Machine-learning estimates, not calculations

Task: estimate the ML-r2SCAN result for Br(i) with charge -1 in zinc-blende ZnTe.
Answer: migration barrier 1.09 eV

Task: estimate the ML-estimated r2SCAN result for Cr_i in the +3 charge state in InP [F-43m] (zinc-blende).
Answer: energy barrier for diffusion (excluding formation) 1.46 eV

Q: What does estimated HSE06 give for interstitial Br in the +3 charge state in garnet Y3Al5O12?
A: The rate-limiting migration barrier is 1.45 eV.

Task: estimate the ML-predicted r2SCAN result for Nb interstitial in the +5 charge state in ZnO [P63mc] (wurtzite).
Answer: migration barrier 1.53 eV

Q: What does estimated HSE06 give for interstitial Cu in the -1 charge state in bulk hexagonal BN?
A: The hopping barrier for long-range diffusion is 0.13 eV.

Q: What does ML-predicted r2SCAN give for Ni_Ga + V_Ga complex with charge 0 in GaP (zinc-blende)?
A: The long-range migration barrier is 2.29 eV.

Task: estimate the surrogate HSE06 result for interstitial He atoms in the 0 charge state in CdTe (zinc-blende).
Answer: migration enthalpy 0.61 eV

Q: What does surrogate HSE06 give for Si_i(+2) in hexagonal La2O3?
A: The long-range migration barrier is 1.6 eV.

Q: What does ML-estimated r2SCAN give for Br_i, q = -1 in SnO2 [P42/mnm] (rutile)?
A: The long-range migration barrier is 0.49 eV.

Q: What does surrogate r2SCAN give for Cu in interstitial configuration, q = -1 in diamond?
A: The migration energy is 1.51 eV.

Task: estimate the ML-estimated HSE06 result for the +1 state of the Fe interstitial in bulk 2H-WSe2.
Answer: diffusion barrier 0.86 eV

Q: What does ML-HSE06 give for N_int carrying total charge +5 in ZrO2 [P21/c] (monoclinic)?
A: The rate-limiting migration barrier is 1.67 eV.

Q: What does ML-predicted r2SCAN give for Ga atom at an interstitial site [+1] in anatase TiO2?
A: The diffusion barrier is 0.97 eV.

Q: What does ML-estimated r2SCAN give for W interstitial with charge +6 in cuprite Cu2O?
A: The kinetic barrier to long-range diffusion is 1.56 eV.

Task: estimate the estimated r2SCAN result for C atom at an interstitial site, q = -2 in GeO2 (α-quartz).
Answer: migration barrier 1.95 eV

Q: What does ML-estimated r2SCAN give for Si_C + V_C complex in TaC [Fm-3m] (rock-salt)?
A: The migration barrier is 4.04 eV.